1. monoclinic Sc8Sn3Bi3 (No. 5): ML-r2SCAN+rVV10 elastic stiffness constant C11 135 GPa
2. trigonal Hf5Ti3Zn5Pd2 (No. 156): ML-r2SCAN elastic stiffness constant C11 213 GPa